Surrogate-model predictions

formula, symmetry, case, theory, result
α-Al2O3, R-3c, La on Al's site next to Na on Al's site, ML-estimated HSE, binding energy (positive if they attract) (La_Al(0) + Na_Al(0) → La_Al–Na_Al(0)) 1.13 eV
monoclinic hafnia, P2₁/c, complex of Hf-site La and Hf-site As (La(Hf)–As(Hf)), estimated HSE, binding energy (positive if they attract) (As_Hf(+1) + La_Hf(0) → As_Hf–La_Hf(+1)) 0.81 eV
wurtzite gallium nitride, -, complex of the N vacancy and N-site S (V(N)–S(N)), estimated HSE, binding energy (positive if they attract) (between neutral defects) 1.04 eV